Source of all values: a machine-learned model estimating the named method's output, not calculations or measurements. Some random noise has been added.

This section concerns the first-neighbour pair formed by Au occupying one Ge site and Nb substituting for Si in SiGe, ordered as zinc blende (the real alloy is random), whose defect binding energy (pair and separate parts all uncharged, positive means bound) in ML-estimated HSE06 is 1.4 eV.
ML-estimated r2SCAN+rVV10 work of adhesion (energy per area to part the interface into relaxed surfaces, leaving the impurity where the energy is lower) for a layer of TiN(001) on a substrate of α-MoB-type WB(112) with C at a dose of 2.6e14 cm^-2 sandwiched between them (remark: this method has passed no lab check, and failed one on pairs that react): 1.89 J/m².
If you need the work of separation after relaxation for Rh(111) on lithium niobate-type LiTaO3(10-10) with H at a coverage of 0.12 ML between them (remark: this method failed a lab check: a work of adhesion's change between two substrates), ML-estimated r2SCAN+rVV10 gives about 1.4 J/m².
For a system consisting of the ScGe/Si(110) interface with In on the Si sublattice (remark: an idealized interface), the ML-estimated r2SCAN segregation energy (energy change on moving the dopant from inside the semiconductor to its most stable interface site) is -1.93 eV.
With ML-estimated HSE06, the binding energy (neutral pair relative to its separate neutral parts, positive if bound) for the La-on-Ge substitution and a single Ta interstitial side by side in Ge is 2.4 eV.
Evaluating the relaxed adhesion energy (work per area to split the interface, minimized over which surface keeps the impurity) for tetragonal zirconia-type ZrO2(001) covered first with Cr at a coverage of 0.89 ML and then with Ag(111) (remark: not checked against measurements) with ML-estimated r2SCAN gives about 1.9 J/m2.
Property: relaxed work of separation (cost per unit area of detaching the film, with the impurity on the more favourable face); system: Ta2C(0001) (anti-CdI2 structure) coated with Nb(110), with C at a coverage of 0.23 ML at the boundary (remark: not checked against measurements); ML-estimated r2SCAN value: about 5.1 J/m².
ML-estimated HSE06 predicts the incremental interstitial binding energy for an extra C atom between lattice sites held at the vacancy-dopant cluster BV in germanium (remark: all defects neutral) to be 4.8 eV.
Note on an interface between Hf3Si2 and Si(111) containing the Co interstitial (remark: an idealized interface): segregation energy per atom (most stable interface position minus a position inside the semiconductor) with ML-estimated r2SCAN is -2.6 eV.
Here the energy of segregation (dopant at the optimal interface site minus dopant in the semiconductor) for the Cl interstitial at an interface site in the LaPd3 (relaxed from COD 1523422)/SiGe(001) stack (remark: an idealized interface) is given by ML-estimated r2SCAN as -3.4 eV.
Modelling B at an interstitial site in the first coordination shell of interstitial H in rutile TiO2 with ML-estimated HSE06, one finds that the pair binding strength (energy by which the neutral pair lies below its separate neutral constituents) is 0.0 eV.
For the Pd_Al substitutional defect directly beside an extra B atom between lattice sites in AlN (P63mc), the complex binding energy (sum of the two neutral formation energies minus that of the neutral pair) at the ML-estimated HSE06 level of theory is about 4.3 eV.
For a defect pair in Si (Fd-3m) with a single N atom replacing Si next to the Ti-on-Si substitution, the ML-estimated HSE06 complex binding energy (sum of the two neutral formation energies minus that of the neutral pair) is about 2.3 eV.
